Task: estimate the ML-DFT (r2SCAN) result for orthorhombic Ti14FeCu2Sn7Pd12 (space group Amm2).
Answer: log-log slope of magnetic moment versus volume 2.48

Q: What does ML-r²SCAN+rVV10 give for triclinic B26H38N4NiO4 (space group P-1)?
A: The saturation magnetization is 0.037 T.